Output of a DFT surrogate for materials that may not exist (not first-principles results)

When the (1 0 3) NiSO3 surface [Pnma] (from the bulk band edges) is calculated with ML-HSE06, the ionization energy is 7.83 eV.
When Eu3GaP3 [Pnma] is calculated with ML-HSE06, the estimated band gap is 0.08 eV.
We ran ML-r2SCAN+rVV10 with HSE06 band edges on a PtSi(011) (Pnma)/AgScSe2(10-10) (P-3m1) Schottky contact (remark: this method failed a lab check) and found that its electron barrier is 0.76 eV.
When amorphous 60Ta2O5–30.4TiO2–9.6SiO2 (mol%) is calculated with ML-r2SCAN with HSE06's shift (remark: a learned potential made the glass; this method failed a lab check), the estimated Tauc gap is 4.47 eV.
When H at an interstitial site in Ca5Bi3F [I4/mcm] is calculated with ML-r2SCAN+rVV10 with HSE06 band edges (remark: further charges may be stable), the transition level above valence band (0/-1) is 0.00 eV.
When amorphous Si51Al30Sr19 oxide is calculated with an ML model of a learned potential, the density is 2.85 g/cm³.
We ran ML-r2SCAN on K3Tl3V10Se28 [P-4] and found that its electronic permittivity is 7.88.
We ran ML-r2SCAN+rVV10 on BaZnAs2 [P4_332] and found that its estimated band gap is 0.00 eV.
We ran ML-HSE06 on In5P8S5 [C2] and found that its estimated band gap is 1.02 eV.
We ran ML-r2SCAN on HfMo2 on 3C-SiC(001) and found that its interface energy is 1.72 J/m².
When NaNpGeO6 [P-31c] is calculated with ML-r2SCAN, the mean electron effective mass is 22.1 m_e.
We ran ML-r2SCAN+rVV10 on C4H2O3Cl2 [P-1] and found that its hole mass is 5.9 m_e.
We ran ML-r2SCAN with HSE06 band edges on Mo2N on 3C-SiC(001) (remark: this method failed a lab check) and found that its electron barrier is 0.55 eV.
When amorphous 79La2O3–21Al2O3 (mol%) is calculated with ML-r2SCAN+rVV10 (remark: a learned potential made the glass), the density is 5.78 g/cm³.
When a-Si0.89Sc0.11O1.228N0.478 is calculated with an ML model of a learned potential, the density is 2.62 g/cm³.
When a Sb3Hf gate electrode on amorphous HfO2 is calculated with ML-r2SCAN (remark: a learned potential made the glass), the unrelaxed work of separation is 1.06 J/m².
We ran ML-r2SCAN on Pb3Sb8 [R-3m] and found that its formation energy is 0.02 eV/atom.
We ran ML-r2SCAN on Sc3Si2 [P4/mbm] and found that its bulk modulus is 96 GPa.
When the (10-12) PdAuO2 surface [P6_3/mmc] is calculated with ML-r2SCAN, the work function is 5.78 eV.
We ran ML-r2SCAN+rVV10 with HSE06 band edges on Cu(111)/monolayer WS2 (remark: this method failed a lab check) and found that its electron barrier is 0.56 eV.
When Pt/Se site exchange in BiPt5Se3 [Pc] (charge: 0) is calculated with ML-r2SCAN+rVV10, the energy to exchange two nearby atoms is 1.84 eV.
When a-Si0.51Al0.28Zr0.21O0.835N0.683 is calculated with ML-r2SCAN+rVV10 (remark: a learned potential made the glass), the density is 3.54 g/cm³.
We ran ML-r2SCAN+rVV10 on a-Zr93H7 (3.455 g/cm3) (remark: a learned potential made the glass) and found that its formation energy is 0.27 eV/atom.
When Ba2ZnAs2(010) (Ibam) grown on SiB3(010) (Imma) is calculated with ML-r2SCAN+rVV10 with HSE06 band edges, the valence offset (film less substrate) is 0.73 eV.